Properties predicted by machine learning for possibly hypothetical materials (not simulated directly)

Compound	Symmetry	Method	Result
Au₆Ni₃V₂Zr₄	Pmmm, no. 47	ML-DFT-r2SCAN	Im ε_inter at ħω = 1.25 eV 31.5
PtW2O8	P2/c	ML-DFT-r2SCAN	average sound velocity 2.79 km s⁻¹